Task: estimate the ML-r2SCAN result for monoclinic Ba₃GeO₅ [No. 4].
Answer: ionic permittivity 14.4

Q: What does ML-r2SCAN give for orthorhombic Ba₂PdF₆ [No. 64]?
A: The ionic permittivity is 4.7.

Task: estimate the ML-r²SCAN+U and HSE06 result for orthorhombic La₂CrSbO₇ [No. 74].
Answer: ionic permittivity 13.2

Task: estimate the ML-r²SCAN and r²SCAN+rVV10 result for monoclinic CuBr₂ [No. 15].
Answer: ionic permittivity 1.52